- film of Ta3Co on amorphous HfSiO4, with 2 interfacial O atoms per nm²: ML-r²SCAN (remark: a learned potential made the glass) work of separation with slabs frozen at the interface geometry 2.10 J/m²
- film of Nb3Cu on amorphous SiO2: ML-r²SCAN (remark: a learned potential made the glass) work of separation with slabs frozen at the interface geometry 1.50 J/m²
- largely disordered Ti3Ir on amorphous Al2O3 with 7 O/nm² between them: ML-r²SCAN (remark: a learned potential made the glass) work of separation with slabs frozen at the interface geometry 2.95 J/m²
- largely disordered SnSr on amorphous Al2O3 with 4.5 O/nm² between them: ML-r²SCAN (remark: a learned potential made the glass) work of separation with slabs frozen at the interface geometry 2.53 J/m²